# Learned estimates of DFT results for known or invented materials

1. SrSnMnTe3 (space group Cmcm): ML-r²SCAN+rVV10 cohesive energy E_c 3.62 eV/atom